# Properties predicted by machine learning for known or invented materials (not simulated directly)

[ML-r²SCAN+U] Np2Mn2Cr2PO13 [Pbcn]: hole mass = 5.9 m_e
[ML-r²SCAN+rVV10] triclinic SrCa6GeSe8 [#1]: hole mass = 2.15 m_e
[ML-DFT-r2SCAN] Sr2PaN3 [Immm]: hole mass = 0.79 m_e
[ML-r²SCAN+U+rVV10] rhombohedral Tl2MnGeCl6 [#148]: hole mass = 1.17 m_e
[ML-DFT-r2SCAN] monoclinic Ag2MgMo2Se6 [#12]: hole mass = 1.06 m_e
[an ML model of a calculation of effective masses (r²SCAN on HSE06's structure, without spin-orbit coupling)] triclinic CaYAl3O7 [#2]: mean hole mass = 6.1 mₑ
[ML-DFT-r2SCAN] monoclinic Ca2Bi2O2Se3 [#12]: hole mass = 0.36 m_e
[ML-r²SCAN+rVV10] CsGaAsH [P3m1]: hole mass = 0.61 m_e
[ML-r²SCAN+rVV10] Ca3GeBr8 [R-3m]: hole mass = 1.93 m_e
[ML-r²SCAN, averaged at 300 K, over all directions] Mg2Cd3Hg3S8 [P42/nmc]: mean hole mass = 1.14 mₑ
[ML-DFT-r2SCAN] elpasolite Rb2NaInF6: hole mass = 7.1 m_e
[ML-r²SCAN+rVV10, averaged at 300 K] rhombohedral BeGa2Te4 [#148]: mean hole mass = 0.57 mₑ
[ML-DFT-r2SCAN] monoclinic BeZn2Ge3S6Cl6 [#8]: hole mass = 3.8 m_e
[ML-DFT-r2SCAN] orthorhombic Sr2Nb2O7 [#63]: hole mass = 3.03 m_e
[ML-r²SCAN+rVV10] Nd4AsPO10 [P21/c]: hole mass = 6.1 m_e
[ML-DFT-r2SCAN] hexagonal KCr3S3 [#176]: hole mass = 8.9 m_e
[ML-DFT-r2SCAN] monoclinic LaCN2ClF4 [#8]: hole mass = 6.2 m_e
[ML-r²SCAN+rVV10] CuCrBr6 [C2]: hole mass = 2.47 m_e
[ML-r²SCAN+rVV10] trigonal O [#152]: hole mass = 4.7 m_e
[ML-r²SCAN+rVV10] triclinic Mn(C3H4O3N)2·2H2O [#2]: hole mass = 11.9 m_e
[ML-r²SCAN+rVV10] Na3VS4 [Pban]: hole mass = 1.95 m_e
[ML-r²SCAN+rVV10] triclinic C11H9ClN2O2 [#2]: hole mass = 8.1 m_e
[ML-DFT-r2SCAN] tetragonal BaLa2CoS5 [#140]: hole mass = 1.88 m_e
[ML-r²SCAN+rVV10] triclinic CuPdBr4 [#2]: hole mass = 3.8 m_e
[ML-DFT-r2SCAN] SrPaTaO6 [P-31c]: hole mass = 3.3 m_e
[ML-r²SCAN+U] triclinic CoRhF6 [#2]: hole mass = 5.3 m_e
[ML-DFT-r2SCAN] orthorhombic Rb3Nb9Se8S4O48 [#31]: hole mass = 12.4 m_e
[ML-r²SCAN+rVV10] hexagonal Ba3SbN [#194]: hole mass = 0.34 m_e
[ML-r²SCAN+U] monoclinic Sr2NbVO6 [#12]: hole mass = 5.7 m_e
[ML-r²SCAN+rVV10] tetragonal CdInGaS4 [#82]: hole mass = 1.22 m_e
[ML-DFT-r2SCAN] Tl4MoO5 [I4/m]: hole mass = 0.77 m_e
[ML-DFT-r2SCAN] orthorhombic Zn5Cd6O11 [#19]: hole mass = 2.70 m_e